Machine-learning estimates, not calculations

Q: What does estimated HSE06 give for the P_Ge-S_Ge complex in alpha-Ge?
A: The complex binding energy for total charge -1 is 0.94 eV.

Task: estimate the estimated HSE06 result for the complex formed by the vanadium interstitial and a magnesium atom occupying an aluminum lattice site in wurtzite AlN.
Answer: binding energy (positive if they attract) (between neutral defects) 4.48 eV

Task: estimate the ML-predicted HSE06 result for Ga on Si's site next to interstitial N in 4H-SiC.
Answer: binding energy (positive if they attract) (Ga_Si(0) + N_i(+2) → Ga_Si–N_i(+2)) 1.15 eV

Q: What does ML-HSE06 give for Lu on the Hf site next to a P_O substitution in o-HfO2 (Pca21)?
A: The binding energy (positive if they attract) (Lu_Hf(-1) + P_O(+1) → Lu_Hf–P_O(0)) is 0.34 eV.

Q: What does ML-HSE06 give for one Cu atom in an interstitial position and one Sc atom in place of a host Si atom on neighbouring sites in diamond cubic Si (Fd-3m)?
A: The defect-pair binding energy for Sc_Si(-1) + Cu_i(+1) → Sc_Si–Cu_i(0) is 0.8 eV.

Q: What does estimated HSE06 give for an extra N atom between lattice sites adjacent to the In_Ge substitutional defect in α-quartz GeO2 (P3121)?
A: The pair binding energy at total charge +1 is 2.24 eV.

Q: What does estimated DFT-HSE06 give for the vanadium interstitial complexed with a magnesium dopant on a silicon site in sinoite (Si₂N₂O)?
A: The E_bind (isolated defects minus complex) for E_F = E_v + E_g/2 is 2.33 eV.

Task: estimate the estimated HSE06 result for the 1NN complex of one Sb atom in place of a host Al atom with F on the O sublattice in alpha-Al2O3 (R-3c).
Answer: neutral-state association energy 2.32 eV

Task: estimate the surrogate HSE06 result for the F interstitial paired with N on the As sublattice at nearest-neighbour distance in zinc-blende GaAs.
Answer: binding energy (positive if they attract) (N_As(0) + F_i(-1) → N_As–F_i(-1)) 0.34 eV

Task: estimate the ML-estimated HSE06 result for S at a site normally held by N paired with Mo occupying one B site at nearest-neighbour distance in BN (F-43m).
Answer: binding energy of the +4 complex -2.34 eV

Q: What does ML-estimated HSE06 give for a complex of lutetium substituting for zinc and zinc substituting for gallium in crystalline InGaZnO4, with Ga and Zn ordered in rows?
A: The stabilization energy of the pair in Lu_Zn(+1) + Zn_Ga(-1) → Lu_Zn–Zn_Ga(0) is 0.43 eV.

Task: estimate the ML-HSE06 result for a P atom occupying a Ga site next to Ti replacing a Ga atom in wurtzite GaN.
Answer: binding energy of the neutral pair 0.56 eV

Q: What does ML-estimated HSE06 give for lithium replacing a tungsten atom paired with tantalum substituting for tungsten in 2H-WS2?
A: The complex binding energy for total charge -1 is 0.32 eV.

Task: estimate the estimated HSE06 result for a complex of P replacing an O atom and Zr replacing a Hf atom in zircon-type HfSiO4.
Answer: neutral-state association energy 0.16 eV

Q: What does surrogate HSE06 give for a nearest-neighbor pair of an O_i interstitial and a Be_i interstitial in cubic Y2O3 (Ia-3)?
A: The binding energy of the complex formed via Be_i(+2) + O_i(+1) → Be_i–O_i(+3) is -0.56 eV.

Task: estimate the ML-HSE06 result for a complex of substitutional Ca on the Ti site and Sc occupying one Ti site at nearest-neighbour separation in anatase TiO2 (I41/amd).
Answer: association energy for Ca_Ti(0) + Sc_Ti(-1) → Ca_Ti–Sc_Ti(-1) 0.19 eV

Q: What does ML-estimated HSE06 give for an extra K atom between lattice sites next to the C interstitial in litharge-type SnO?
A: The neutral-state association energy is 0.45 eV.

Q: What does ML-HSE06 give for Si occupying one Ga site and Ba on the Ga sublattice on neighbouring sites in CuAu-I ordered InGaAs2 (P-4m2) (an ordered alloy)?
A: The neutral binding energy is 0.87 eV.

Task: estimate the surrogate HSE06 result for Zn substituting for Mg next to an extra, interstitial C atom in MgO (Fm-3m).
Answer: E_B (neutral) 0.74 eV

Task: estimate the estimated HSE06 result for a nearest-neighbor pair of N substituting for O and C in place of one O atom in β-Ga2O3.
Answer: charge-conserving binding energy for C_O(+2) + N_O(-1) → C_O–N_O(+1) 2.65 eV

Q: What does surrogate HSE06 give for a complex of C substituting for Sb and In substituting for Ga in zinc-blende GaSb?
A: The charge-neutral pair binding energy is 0.18 eV.

Q: What does ML-estimated HSE06 give for Y on the Zr site paired with an extra, interstitial Be atom in monoclinic ZrO2?
A: The reaction energy gain for Y_Zr(0) + Be_i(+2) → Y_Zr–Be_i(+2) is 0.27 eV.

Q: What does estimated HSE06 give for Na at an interstitial site as a nearest neighbour of the Na_i defect in diamond?
A: The Fermi-level-dependent binding energy at mid-gap is -0.9 eV.

Q: What does ML-estimated HSE06 give for Na occupying one Si site directly beside one Al atom in place of a host Si atom in β-Si3N4?
A: The binding energy (positive if they attract) (between neutral defects) is 0.88 eV.